These calculated values have been blurred a little, so none is exact

| formula | symmetry | system | method | remark | result |
|---|---|---|---|---|---|
| bixbyite In2O3 | - | N on O's site | approximate HSE06 | - | ε(0/-1) referenced to the valence band edge 1.98 eV |
| wurtzite AlN | - | Ga_Al-N_i complex | approximate HSE06 | - | binding energy (positive if they attract) (Ga_Al(0) + N_i(+2) → Ga_Al–N_i(+2)) 0.46 eV |
| cubic Y2O3 | - | substitutional Si on the Y site paired with a single Zr atom replacing Y at nearest-neighbour distance | approximate HSE06 | - | E(+2/0) − E_VBM 3.88 eV |
| zinc-blende SiGe | - | P in place of one Ge atom paired with an O_i interstitial, an ordered alloy | approximate HSE06 | - | binding energy for all-neutral constituents -0.25 eV |
| m-HfO2 | - | Sc on Hf's site next to interstitial F | approximate HSE06 | Sc_Hf–F_i can rearrange into a lower defect; F_i can rearrange into a lower defect | binding energy (positive if they attract) (Sc_Hf(-1) + F_i(-1) → Sc_Hf–F_i(-2)) -0.14 eV |
| zinc-blende ZnSe | - | substitutional indium on the zinc sublattice paired with a missing selenium atom | approximate HSE06 | - | association energy for In_Zn(+1) + v_Se(+2) → In_Zn–v_Se(+3) -1.01 eV |
| α-quartz SiO2 | P3221 | single B atom replacing Si adjacent to N on the O sublattice | approximate HSE06 | - | binding energy (positive if they attract) (B_Si(0) + N_O(+1) → B_Si–N_O(+1)) 2.6 eV |
| wurtzite GaN | - | Hf_int^+2 | approximate HSE06 | In r2SCAN a form with the displaced host atom further from the guest, or the host further rearranged, lies up to 0.1 eV below the lowest compact form | energy barrier for diffusion (excluding formation) (within the (0 0 1) plane) 2.33 eV |